Output of a DFT surrogate for known or invented materials (not simulated directly):

interface of BaSnO$_{3}$ with CaHfO$_{3}$ grown on BaSn$_{0.5}$Ti$_{0.5}$O$_{3}$(001) | an ML model of a dielectric-dependent hybrid with spin–orbit coupling (remark: this method failed a lab check) | conduction band offset (CaHfO$_{3}$ relative to BaSnO$_{3}$) 3.5 eV
(001) Pd(OH)$_{2}$·H$_{2}$O surface (space group P1, No. 1) | ML-DFT (PBEsol) | specific surface energy 0.2 J/m²
Ga$_{3}$Ge$_{2}$ (space group Cmmm, No. 65) | ML-r2SCAN meta-GGA | bulk modulus K 61 GPa
(100) Mo$_{2}$WMgSe$_{6}$ surface (space group C2/m, No. 12) | ML-r²SCAN+rVV10 | E$_{vac}$ − E$_{VBM}$ 4.2 eV
Na$_{2}$Si$_{2}$PbO$_{6}$ (space group I2$_{1}$3, No. 199) | ML-r²SCAN+rVV10 (remark: without LO-TO splitting) | highest-frequency Γ mode without LO–TO splitting 1041 cm⁻¹
P42/mnm ZnF2(100) on Fm-3m MgO(100) | ML-r²SCAN+rVV10 (remark: this method failed a lab check) | ideal work of separation (W$_{sep}$) 0.9 J/m²
Nb$_{3}$Rh deposited on CdSe(0001) | ML-r2SCAN meta-GGA | interfacial energy γ 0.5 J/m²
Ga$_{0.4}$In$_{0.29}$Mg$_{0.21}$Zn$_{0.1}$O$_{1.34}$ glass | ML-r²SCAN+rVV10 (remark: a learned potential made the glass) | volumetric mass density 5.4 g cm⁻³
indium tin zinc oxide glass (Sn/(In+Sn+Zn) = 0.23, Zn/(In+Sn+Zn) = 0.04) | ML-r²SCAN+rVV10 (remark: a learned potential made the glass) | E-modulus 112 GPa
Ru$_{6}$NbSc$_{5}$ (space group C222, No. 21) | ML-DFT (PBEsol) | bulk modulus K 171 GPa
Zn3InAlN4 (space group P21/c), at 300 K | ML-r2SCAN meta-GGA | κ$_{lat}$ without phonon-isotope scattering 5 W/mK
perovskite YScO$_{3}$(100)/cubic RbCaF$_{3}$(110) heterointerface | ML-r²SCAN+rVV10 with HSE06 band edges | valence band offset (YScO$_{3}$ relative to RbCaF$_{3}$) 3.1 eV